A fitted model's guesses for possibly hypothetical materials (not calculations)

ML-r2SCAN+rVV10 run on melt-quenched amorphous Mg0.86Si0.14O1.14 (remark: a learned potential made the glass) finished: mass density (ρ) = 2.93 g/cm^3
ML-r2SCAN+rVV10 run on amorphous Si92Mg8 oxide (remark: a learned potential made the glass) finished: mass density (ρ) = 2.28 g/cm^3
ML-r2SCAN+rVV10 run on amorphous Al54Hf35La6Si5 oxynitride with 31% N (remark: a learned potential made the glass) finished: mass density (ρ) = 6.06 g/cm^3
ML-r2SCAN+rVV10 run on melt-quenched amorphous Ti0.61Al0.2Ba0.14Ta0.05O1.78 (remark: a learned potential made the glass) finished: mass density (ρ) = 4.33 g/cm^3
ML-r2SCAN+rVV10 run on amorphous Ge38Te31Se31 (remark: a learned potential made the glass) finished: mass density (ρ) = 4.91 g/cm^3
ML-r2SCAN+rVV10 run on amorphous P30Sb24Nb29S17 (remark: a learned potential made the glass) finished: mass density (ρ) = 5.39 g/cm^3
ML-r2SCAN+rVV10 run on amorphous Hf51P23Te26 (remark: a learned potential made the glass) finished: mass density (ρ) = 9.79 g/cm^3
ML-r2SCAN+rVV10 run on melt-quenched amorphous W0.76Ta0.24O2.88 (remark: a learned potential made the glass) finished: mass density (ρ) = 5.72 g/cm^3